At the ML-r2SCAN level, La3Ni6Pd15Ru2 [P-42m] shows an interband ε2 (1 eV) of 46.

At the ML-r2SCAN level, NdRuB [P4/nmm] shows an interband ε2 (1 eV) of 28.